ML estimates for real and hypothetical materials.

Formula & Space group & System & Functional & Remark & Result \\
\hline
Sc₂MnCuGa₄ & Amm2 & (100) surface plane & ML-r²SCAN & - & work function 4.2 eV \\
Zr₀.₈Ga₀.₂O₁.₉/GaN & - & - & ML-r2SCAN with hybrid band edges & a learned potential made the glass; this method failed a lab check & electron barrier 1.4 eV \\
sodium hydride & P6₃/m & (0001) surface plane, from the bulk band edges & ML-HSE & - & ionization potential 5.1 eV \\
C₇H₉CuNO₇P₂ & P1̄ & - & ML-HSE & - & electronic permittivity 2.8 \\
CrYBr6 & C2/m & - & ML-r2SCAN+U+rVV10 & - & electron effective mass 3 m_e \\
Ni₂Te₃Se & C2/m & neutral Te vacancy (VTe), Te-rich conditions & ML-r2SCAN+rVV10 & - & formation energy 1.3 eV \\
ZnₓCd₁₋ₓSe (x = 0.6875)/Zn₀.₈₁₂₅Cd₀.₁₈₇₅S₀.₇₅Se₀.₂₅ heterojunction, coherently strained to (001)-oriented Si₀.₂₅Ge₀.₇₅ & - & - & ML-HSE06 with spin–orbit coupling & this method failed a lab check & hole barrier from the first layer into the second 0.5 eV \\
NdS (100)/TeO₃ (123̄2) & - & - & ML-r2SCAN+rVV10 & this method failed a lab check & work of separation 5.0 J/m² \\